{"compound": "MnCuGe₂₄Si₃₂P₆", "space_group": "No. 1", "method": "ML-r2SCAN", "ΔE_f [eV/atom]": 0.0}
{"compound": "MoNi₂As₇", "space_group": "No. 64", "method": "ML-r2SCAN+rVV10", "ΔE_f [eV/atom]": -0.2}
{"compound": "La4Mg3Ir2", "space_group": "P2/m", "method": "ML-r2SCAN", "ΔE_f [eV/atom]": -0.5}
{"compound": "FeCo₂B₃", "space_group": "No. 63", "method": "ML-r2SCAN", "ΔE_f [eV/atom]": -0.2}
{"compound": "PaFe5Co3W", "space_group": "I-4m2", "method": "ML-r2SCAN", "ΔE_f [eV/atom]": 0.1}
{"compound": "BaSrY8Mg6", "space_group": "C2/c", "method": "ML-r2SCAN", "ΔE_f [eV/atom]": 0.0}
{"compound": "Ca₂Ir₃PtGe₄", "space_group": "No. 115", "method": "ML-r2SCAN", "ΔE_f [eV/atom]": -0.7}
{"compound": "Sc₂Hf₆Zr", "space_group": "No. 215", "method": "ML-r2SCAN", "ΔE_f [eV/atom]": 0.1}